Approximate values from a learned model for real and hypothetical materials (not first-principles results).

Q: What does ML-r2SCAN+rVV10 give for the (20-21) surface of potassium sodium bismuth phosphide (K<sub>4</sub>Na<sub>2</sub>BiP) in P-6m2, #187?
A: The surface energy per unit area is 0.31 J/m².

Q: What does ML-r²SCAN give for Se as a dilute alloying solute in Ti in P6<sub>3</sub>/mmc, #194?
A: The E<sub>sol</sub> relative to the pure solute element is -1.10 eV.

Q: What does ML-r2SCAN+U give for NiSe<sub>2</sub>O<sub>7</sub> in R-3, #148?
A: The hole effective mass m<sub>p</sub>* is 9.4 m_e.

Q: What does ML-r2SCAN with HSE06's shift give for non-crystalline 38.5La<sub>2</sub>O<sub>3</sub>–46.2WO<sub>3</sub>–15.4Al<sub>2</sub>O<sub>3</sub> (mol%) (remark: a learned potential made the glass; this method failed a lab check)?
A: The predicted Tauc optical gap is 4.52 eV.

Task: estimate the ML-r2SCAN+rVV10 result for Zr<sub>4</sub>NbTe<sub>4</sub>Se<sub>5</sub> in C2/m, #12.
Answer: predicted bandgap 0.00 eV

Task: estimate the ML-r²SCAN result for the (0 0 1) surface of Cd<sub>8</sub>Fe<sub>3</sub>Co<sub>24</sub>MoO<sub>24</sub> in P2/m, #10.
Answer: work function φ 4.00 eV

Task: estimate the ML-HSE result for a Pr-on-Ga antisite in barium praseodymium gallium oxide (BaPrGaO<sub>4</sub>) in P2<sub>1</sub>2<sub>1</sub>2<sub>1</sub>, #19 (remark: further charges may be stable; 4f levels left out).
Answer: ε(0/+) − E<sub>v</sub> 0.88 eV

Task: estimate the ML-r2SCAN with hybrid band edges result for amorphous Sc<sub>0.8</sub>Mg<sub>0.2</sub>O<sub>1.4</sub>/GaN (remark: a learned potential made the glass; this method failed a lab check).
Answer: conduction band offset (CBO, Sc<sub>0.8</sub>Mg<sub>0.2</sub>O<sub>1.4</sub> minus GaN) 1.70 eV

Task: estimate the ML-r²SCAN result for the Co-Ni-Pt compound Co<sub>5</sub>NiPt<sub>2</sub> in Amm2, #38.
Answer: modulus of rigidity 91 GPa

Q: What does ML-r²SCAN give for CuSr on amorphous ZrO<sub>2</sub> (remark: a learned potential made the glass)?
A: The unrelaxed work of adhesion is 2.57 J/m².

Q: What does ML-r2SCAN+rVV10 give for Fm-3m Au(100) on P2/c YTaO4(11-1) (remark: this method failed a lab check)?
A: The interfacial work of separation is 0.68 J/m².

Task: estimate the ML-r²SCAN result for non-crystalline 56.2Ta<sub>2</sub>O<sub>5</sub>–32.8TiO<sub>2</sub>–10.9HfO<sub>2</sub> (mol%) (remark: a learned potential made the glass).
Answer: static k value 20.6

Q: What does ML-r²SCAN give for magnesium platinum telluride (MgPt<sub>5</sub>Te) in P4/mmm, #123?
A: The plasma energy ħω_p (r2SCAN) is 2.96 eV.

Q: What does ML-r²SCAN give for non-crystalline 46In<sub>2</sub>O<sub>3</sub>–29.2ZnO–24.8SnO<sub>2</sub> (mol%) (remark: a learned potential made the glass)?
A: The static k value is 15.6.

Task: estimate the ML-r2SCAN+rVV10 result for strontium calcium selenide (Sr<sub>3</sub>CaSe<sub>4</sub>) in R3, #146.
Answer: bulk modulus B 45.5 GPa

Q: What does ML-r²SCAN give for a dilute Mo solute in Rh in Fm-3m?
A: The E<sub>sol</sub> relative to the pure solute element is -1.04 eV.